Approximate values: calculated results with some random noise added.

[approximate hybrid DFT (HSE06)] The association energy (Fermi energy at mid-gap, positive = bound) for the complex formed by an oxygen-on-nitrogen substitution and a nitrogen interstitial (O_N–Nᵢ) in wurtzite aluminum nitride (P6₃mc, hexagonal) is 1.48 eV.
Density functional theory with approximate hybrid DFT (HSE06) puts the association energy (neutral defects, positive = bound) for the complex formed by a sodium-on-strontium substitution and a niobium-on-titanium substitution (Na_Sr–Nb_Ti) in antiferrodistortive strontium titanate (remark: sensitive to the host's soft mode; the perfect host can distort, which the reference lacks) at 2.9 eV.
With approximate hybrid DFT (HSE06), the association energy (neutral defects, positive = bound) for the complex formed by a niobium-on-hafnium substitution and nitrogen in an interstitial position (Nb_Hf–Nᵢ) in monoclinic hafnium oxide (P2₁/c, monoclinic) (remark: Nb_Hf–N_i can rearrange into a lower defect; N_i can rearrange into a lower defect) is about 1.52 eV.
When the complex formed by a niobium-on-hafnium substitution and a strontium-on-hafnium substitution (Nb_Hf–Sr_Hf) in monoclinic hafnium oxide (P2₁/c, monoclinic) (remark: the host may rearrange around Nb_Hf–Sr_Hf(+1)) is treated with approximate hybrid DFT (HSE06), the (1+/1-) CTL above the VBM is about 1.29 eV.
For reference, the approximate hybrid DFT (HSE06) (0/2-) CTL above the VBM for the complex formed by a zinc-on-aluminum substitution and hydrogen in an interstitial position (Zn_Al–Hᵢ) in α-alumina (R3̄c, rhombohedral) is about 6.2 eV.
[approximate DFT (r2SCAN)] The migration energy (Em) for three-dimensional transport for interstitial titanium (Tiᵢ) diffusion in zinc-blende indium phosphide (q=+2, unpaired electrons: 2) is 0.88 eV.
Approximate r²SCAN+rVV10 with HSE06 band edges predicts the Schottky barrier to the conduction band for a TiSi₂(010) [Cmcm]/Ca₄Sb₂O(001) [I4/mmm] Schottky contact (remark: this method failed a lab check: a barrier's change between two metals on one substrate) to be about 0.73 eV.
The energy to transfer the dopant from the Si₀.₇₅Ge₀.₂₅ interior to the interface obtained with approximate hybrid DFT (HSE06) for the Si-on-Si₀.₇₅Ge₀.₂₅(001) heterojunction with Be incorporated on an interfacial Ge or Si lattice site (2D concentration of 1.66×10¹⁴ atoms per cm²) (remark: the alloy is an ordered stand-in) is 0.02 eV.
Entry for S on C's site next to interstitial C in 4H-SiC (P63mc) (remark: S_C–C_i(0) has rearranged away from the named sites; S_C–C_i(-1) has rearranged away from the named sites): approximate hybrid DFT (HSE06) (0/1-) CTL above the VBM = about 3.22 eV.
When the complex formed by an arsenic antisite on the gallium site and a magnesium-on-gallium substitution (As_Ga–Mg_Ga) in zinc-blende gallium arsenide is treated with approximate hybrid DFT (HSE06), the association energy ((As_Ga–Mg_Ga)¹⁺ from As_Ga²⁺ + Mg_Ga¹⁻, positive = bound) is 0.95 eV.
With approximate hybrid DFT (HSE06), the association energy (neutral defects, positive = bound) for the complex formed by an aluminum-on-silicon substitution and a silicon antisite on the carbon site (Al_Si–Si_C) in 4H-silicon carbide is 0.6 eV.
Method: approximate DFT (r2SCAN); property: segregation energy from bulk Si; structure: Be_Ge or Be_Si at the Ge/Si(111) interface (2D concentration of 1.95×10¹⁴ atoms per cm²); value: -1.18 eV.
We report the approximate hybrid DFT (HSE06) association energy ((Bi_Ge–Ga_Ge)⁰ from Bi_Ge¹⁺ + Ga_Ge¹⁻, positive = bound) for the complex formed by a substitutional bismuth impurity and a substitutional gallium impurity (Bi_Ge–Ga_Ge) in diamond-cubic germanium as about 0.6 eV.
Checked the approximate r²SCAN (VASP, relaxed) ΔΦBn for S substituted for Ge in an amorphous Ti₀.₅₀(Si,Ge)0.50 contact layer on Si₀.₅Ge₀.₅ (wide sample 3, site 10, 6 Ti and 1 Ge neighbors) and got about 0.00 eV.
Result for the complex formed by a calcium monovacancy and hydrogen in an interstitial position (V_Ca–Hᵢ) in cubic calcium fluoride, approximate hybrid DFT (HSE06) level, association energy (Fermi energy at mid-gap, positive = bound): about 2.0 eV.
For the diffusivity activation energy EA for diffusion of the W_Ni-V_Ni complex in fcc nickel, the approximate DFT (r2SCAN) value is 3.2 eV.
For the complex formed by an aluminum-on-zinc substitution and an indium-on-zinc substitution (Al_Zn–In_Zn) in zinc-blende ZnSe, approximate hybrid DFT (HSE06) gives the association energy ((Al_Zn–In_Zn)²⁺ from Al_Zn¹⁺ + In_Zn¹⁺, positive = bound) as -0.02 eV.
Using approximate r²SCAN with HSE06 band edges, we find that the Schottky barrier to the valence band for ZnO(0001) covered by Ti₃Rh₅ (remark: this method failed its lab check) is 3.06 eV.
